Properties predicted by machine learning for real and hypothetical materials.

Rb2SbBr5 (C2), (001)-oriented surface by ML-r2SCAN+rVV10 → ionization energy 5.94 eV